Predictions of a model fitted to DFT for possibly hypothetical materials (not simulated directly).

When the (110) surface of NaMn2Co5N5 (P42/mnm) is calculated with ML-r²SCAN, the r²SCAN adsorption energy of S is -1.47 eV.
We ran ML-r2SCAN+rVV10 on NaTc₃Se₄Br₂ (#14) and found that its formation energy per atom is -0.79 eV/atom.